We used a machine-learned model to estimate what the named method would give for every value below; these are not calculations or measurements. Some random noise has been added.

For a Ca-for-Be substitution next to a Zr-for-Be substitution in wurtzite BeO, we find the ML-predicted hybrid DFT (HSE06) association energy for neutral pair from neutral constituents (positive if bound) to be 0.2 eV.
Method: ML-predicted hybrid DFT (HSE06); property: complex binding energy (energy released on pairing) for neutral pair from neutral constituents; structure: a vacancy of Ga next to B on Zn's site in InGaZnO4 (P2/m, an ordered alloy); value: 3.2 eV.
The ML-predicted hybrid DFT (HSE06) value of the binding energy E_b for neutral defects (energy cost of separating the pair) for W incorporated on the Ce sublattice complexed with W incorporated on the Ce sublattice (WCe–WCe) in ceria (ceric oxide) (Fm-3m, No. 225) is about 0.4 eV.
Modelling F substituting for Se complexed with Ti substituting for Zn in cubic zinc monoselenide with ML-predicted hybrid DFT (HSE06), one finds that the binding energy (positive if they attract) (between neutral defects) is 1.3 eV.
The ML-predicted hybrid DFT (HSE06) result for the pair binding energy of Co at a site normally held by Mo immediately neighbouring a single Ti adatom in single-layer MoS2 (remark: all defects neutral) is about 4.31 eV.
The value we adopt for the ML-predicted hybrid DFT (HSE06) binding energy (neutral pair relative to its separate neutral parts, positive if bound) of one Mn atom in place of a host Mo atom as a nearest neighbour of a single Pd adatom in single-layer MoSe2 is 1.12 eV.
For the Sc-Cl pair (Sc_i–Cl_i) in beta-Ga2O3, the ML-predicted hybrid DFT (HSE06) Eb (energy released on pairing) for neutral pair from neutral constituents is 3.19 eV.
The ML-predicted hybrid DFT (HSE06) result for the defect-pair binding energy of a single Hf adatom immediately neighbouring Si on the Se sublattice in single-layer WSe2 (remark: all defects neutral) is 1.57 eV.
For a pair made of a B monovacancy and Zn substituting for B in hexagonal BN, the E$_{b}$ (neutral defects, positive if bound) expected from ML-predicted hybrid DFT (HSE06) is 3.0 eV.
Note that the ML-predicted hybrid DFT (HSE06) complex binding energy (energy released on pairing) for neutral pair from neutral constituents for a pair made of substitutional iron on the hafnium site and an interstitial scandium atom in hafnia (Pca2₁, orthorhombic) is about 7.3 eV.
System: a P substitutional on O paired with a Mo substitutional on Sn in tetragonal SnO; functional: ML-predicted hybrid DFT (HSE06); pairing energy (neutral pair from neutral constituents, energy released on pairing): 0.90 eV.
The ML-predicted hybrid DFT (HSE06) value of the binding energy of the complex (neutral defects, energy cost of separating the pair) for a nearest-neighbor Bi_O–Al_i pair in alpha-aluminum oxide is 4.4 eV.
The ML-predicted hybrid DFT (HSE06) result for the binding energy (energy released on pairing) for neutral pair from neutral constituents of S at an interstitial site paired with Zr substituting for Si in 3C-SiC (F4̄3m) is 1.34 eV.
As for lithium replacing calcium complexed with oxygen replacing fluorine in cubic CaF2, the pairing energy for neutral defects (energy released on pairing) with ML-predicted hybrid DFT (HSE06) comes out at 0.7 eV.
As for a Mo–Cu defect pair ($\mathrm{Mo_{Ca}}$–$\mathrm{Cu_{i}}$) in cubic calcium fluoride, the binding energy E$_{b}$ (neutral pair from neutral constituents, positive if bound) with ML-predicted hybrid DFT (HSE06) comes out at 0.60 eV.
Question: For interstitial boron paired with carbon replacing silicon (B_i–C_Si) in zircon-type ZrSiO4, what is the pair binding energy for neutral pair from neutral constituents (positive means attraction) in ML-predicted hybrid DFT (HSE06)? Answer: 3.4 eV.
As for a rhenium substitutional on silicon complexed with a fluorine interstitial defect (Re_Si–Fᵢ) in zinc-blende silicon carbide, the pairing energy for neutral defects (> 0 is attractive) with ML-predicted hybrid DFT (HSE06) comes out at 1.87 eV.
